Crystal	Space group	Method	Remark	Predicted band-gap energy [eV]
MnSb4O9	P2/c	ML-DFT-HSE06	-	2.80
KRb2TiBi2F13	P-1	ML-DFT-HSE06	-	5.26
Y8Si3Te4S	R-3m	ML-DFT-HSE06	-	0.00
Rb2Ge2Se5	C2/c	ML-DD-RSH-CAM with spin-orbit coupling	-	3.44
Rb2Mg2WO6 (rubidium magnesium tungsten oxide)	C2/m	ML-DFT-HSE06	-	4.84
La2Zr2O5Se2	I4/mmm	ML-DFT-HSE06	-	2.67
Y3MgCe3Se8	R-3m	ML-DFT-HSE06	-	0.00
LaAgP2Se6	Pc	ML-DFT-HSE06	-	2.52
Cs3PtO2 (cesium platinum oxide)	Pnnm	ML-GW (G0W0 from HSE06)	-	2.35
Sr3Zr2PtO10 (strontium zirconium platinum oxide)	I4mm	ML-DFT-HSE06	-	0.44
K6U3Tl2GeS12	P-3m1	ML-DFT-HSE06	-	1.57
Mg3ZnSe4 (magnesium zinc selenide)	I-42m	ML-DD-RSH-CAM with spin-orbit coupling	-	4.08
GeAgSnP3	P21/m	ML-DFT-HSE06	-	0.00
Ba2(HF)2(HF2)2(PF6)F	Pnn2	ML-DFT-HSE06	-	9.41
Na3CuH12IrAu3	P1	ML-DFT-HSE06	-	1.98
PSi3	P-4m2	ML-DFT-HSE06	-	0.60
Ac2SnBr8	C2/m	ML-DFT-HSE06	-	3.61
Hg(SH)Cl	P6_3mc	ML-DFT-HSE06	-	2.56
GdInBr6 (gadolinium indium bromide)	C2	ML-DFT-HSE06	-	3.79
Zr2In2Si3Te	C2/m	ML-DFT-HSE06	-	0.00
Ca6Ga2S9 (calcium gallium sulfide)	P-31m	ML-G0W0 with spin-orbit coupling	-	3.53
Fr2CdF2Cl2	I4/mmm	ML-DFT-HSE06	-	5.15
BaCe2CuS5 (barium cerium copper sulfide)	I4/mcm	ML-DFT-HSE06	-	0.37
NaNbS2 (sodium niobium sulfide)	P6_3/mmc	ML-evGW0	-	1.26
Rb2EuV4O12 (rubidium europium vanadium oxide)	P4/mmm	ML-DFT-HSE06	-	0.38
TiSnO4 (titanium tin oxide)	Pbca	ML-DD-r2SCANH with spin-orbit coupling	-	4.52
RbNa3Tm4Hf2O12	P4/nmm	ML-DFT-HSE06	4f levels left out	4.88
Fr3YbF6 (francium ytterbium fluoride)	I4/mcm	ML-DFT-HSE06	-	6.03
CeO2	Fm-3m	ML-DFT-HSE06	-	3.49
Sc5As4Se	I4/m	ML-DFT-HSE06	-	0.00
Na2SrPtSBr10Cl2	I4/mmm	ML-DFT-HSE06	-	2.12
Cs3RbTc2Br4Cl8	I4/mmm	ML-DFT-HSE06	-	2.98